## Cu4SnGe3F24 (P-1)
ML-r2SCAN+rVV10 and HSE06 results
optical permittivity ε_opt: 2.21